## Pb(001) in contact with Zr-terminated CaZrO3(010)
ML-r²SCAN+rVV10 results
remark: this method failed a lab check
interfacial cleavage energy: 0.53 J m⁻²

## non-crystalline Al2O3-In2O3-TiO2 (molar ratio 35.5:25.8:38.7)
ML-r²SCAN+rVV10 results
remark: a learned potential made the glass
ρ: 4.64 g/cc

## Hf3Al/a-ZrO2 interface
ML-r2SCAN results
remark: a learned potential made the glass; this method failed a lab check
Φm,eff: 3.71 eV

## non-crystalline Si0.67La0.24Al0.09O1.47N0.24
ML-r2SCAN results
remark: a learned potential made the glass
estimated bandgap energy with band tails included: 3.67 eV

## Cr3WO6 (space group R-3, rhombohedral)
ML-r²SCAN+U and HSE06 results
static dielectric constant: 14.6

## (001) Co2Ni5P4 surface (space group C2/m, monoclinic)
ML-RPBE results
energy of oxygen adsorption with the revised Perdew–Burke–Ernzerhof (RPBE) functional: 0.48 eV

## Na2(IO2)(IO3) (space group P2_1/m, monoclinic), (101) surface plane
ML-r2SCAN results
ionization energy: 6.05 eV

## P63/mmc Mg(0001) on Fm-3m Ir(111)
ML-r²SCAN+rVV10 results
remark: this method failed a lab check
work of separation (WoS): 3.57 J m⁻²

## non-crystalline SiO2-Sc2O3-Al2O3 (molar ratio 84.4:11:4.6)
ML-HSE06 results
remark: a learned potential made the glass
estimated bandgap energy with band tails included: 5.74 eV

## film of C-type Pr2O3(110) on zircon-type ZrSiO4(110)
ML-r²SCAN+rVV10 with HSE06 band edges results
remark: 4f levels left out
valence band offset Ev(Pr2O3) − Ev(ZrSiO4): 1.23 eV

## Ni2Fe3AlO8 (space group Imma, orthorhombic)
ML-HSE06 results
estimated band gap Eg: 2.66 eV

## VSnBSeS (space group Fm-3), (311) surface
ML-r2SCAN results
E_vac − EF: 4.63 eV

## (001) YAl2Ge2 surface (space group I4/mmm, tetragonal)
ML-r2SCAN results
E_vac − EF: 3.67 eV

## CaMg2SnAs2Se (space group P-1, triclinic)
ML-G0W0 with spin-orbit coupling results
estimated band gap Eg: 1.66 eV

## (103) LaW2Ge2 surface (space group I4/mmm, tetragonal)
ML-PBEsol results
E_vac − EF: 3.97 eV

## BP (space group F-43m), B and P on each other's sites, charge: 0
ML-r²SCAN+rVV10 results
site-exchange energy for two neighboring atoms: 2.96 eV

## Nb2NiPdRh (space group C2/m, monoclinic)
ML-r2SCAN results
intraband plasma frequency: 3.93 eV

## NaCrV2O7 (space group C2, monoclinic), point defect Vac_O (q = 0), O-rich growth conditions
ML-r²SCAN+U results
formation energy E_f: 3.83 eV

## amorphous Se46Si32Zn14W8 oxide
ML-r²SCAN+rVV10 results
remark: a learned potential made the glass
ρ: 3.88 g/cc

## ScSiSb (space group I4/mmm)
ML-r2SCAN results
G: 49 GPa

## Sr7Cd(O2)8 (space group Cm, monoclinic)
ML-PBEsol results
G: 34.4 GPa

## Ti2AuC (space group P2_1/m, monoclinic)
ML-r2SCAN results
bulk modulus B: 169 GPa

## (010) KLiSrSiTe4 surface (space group Pc, monoclinic)
ML-r²SCAN+rVV10 results
ionization energy: 4.67 eV

## Ba2HgSi2S7 (space group Cc), at 300 K
ML-r²SCAN+rVV10 results
lattice contribution to thermal conductivity in the isotopically pure limit: 0.75 W/m-K